Rough figures, taken from calculations and perturbed at random

Formula	Case	Functional	Depth of the -3/-4 level below the CBM [eV]
monoclinic HfO2	1NN complex of a single O interstitial with one Ti atom in place of a host Hf atom	approximate HSE06	0.27